Estimates from a network trained on simulations for possibly hypothetical materials (not first-principles results):

Within ML-DFT-r2SCAN, Al2 Co1 Ir2 Pt3 Rh3 Zr2 [Pmmn] is found to have a degree of transport spin polarisation of 11 %.